Surrogate-model predictions

Compound	System	Theory	Binding energy Eb for neutral pair from neutral constituents (energy cost of separating the pair) [eV]
diamond cubic Si	Sb_Si-Feᵢ pair	surrogate HSE06 hybrid DFT	0
ferroelectric orthorhombic HfO₂	Zr_Hf-Hᵢ pair	ML-predicted HSE06 hybrid DFT	0.1